Estimated by a model fitted to DFT

Q: What does ML-estimated r2SCAN+rVV10 give for cubic TiRu(110) on cubic TaRuSb(110) (remark: this method failed a lab check: work of separation)?
A: The work of separation is 4.75 J m-2.